Output of a DFT surrogate (not first-principles results).

| Formula | Symmetry | System | Theory | Remark | Result |
|---|---|---|---|---|---|
| tetragonal LaAcO3 | P43212, No. 96 | La self-interstitial | ML-HSE06 | further charges may be stable | (0/-1) CTL above the VBM 4.8 eV |
| Pnma Sb2S3(100)/I-42m Zr3GeO8(101) heterointerface | - | - | ML-r²SCAN+rVV10 with HSE06 band edges | - | valence-band offset (film minus the substrate) 2.1 eV |
| hexagonal Y4FeOS6 | P63mc, No. 186 | - | ML-r2SCAN | without LO-TO splitting | highest optical phonon frequency at Γ 451 1/cm |
| LaPtAu2 | C2/c | - | ML-r2SCAN | - | α_V/3 at 300 K 13 10⁻⁶/K |
| Si0.875Sn0.125/In0.125Ga0.875As on Ge(001) | - | - | ML-HSE06+SOC | this method failed a lab check | conduction-band offset (second layer minus the first layer) 0.3 eV |
| ZnTe/InP on GaSb(001) | - | - | ML-HSE06+SOC | this method failed a lab check | conduction-band offset (second layer minus the first layer) -1.1 eV |
| trigonal Ni5Sn | P-3m1, No. 164 | (01-13) slab | ML-r2SCAN | - | electron work function 4.7 eV |
| non-crystalline P-Ti-O (cation ratio P:Ti = 56:44) | - | - | ML-r²SCAN+rVV10 | a learned potential made the glass | modulus of elasticity 68 GPa |
| monoclinic La2CrO6 | C2/c, No. 15 | - | ML-r2SCAN | - | high-frequency dielectric constant 4.5 |
| cubic Mg3Co2Si | Fd-3m, No. 227 | (110) slab | ML-r2SCAN | - | γ_surf 1.4 J m⁻² |
| orthorhombic La5ZnSn2 | Pbam, No. 55 | - | ML-r2SCAN | - | estimated band gap 0.0 eV |
| junction between HgxMg1−xTe (x = 0.6875) and ZnS grown on GaSb(001) | - | - | ML-HSE06+SOC | this method failed a lab check | valence-band offset (first layer minus the second layer) 1.0 eV |